Within ML-r²SCAN+rVV10, Sb<sub>2</sub>Te<sub>3</sub> monolayer/AuIn<sub>2</sub>(111) is found to have an unrelaxed work of separation W<sub>sep</sub> of 0.51 J/m².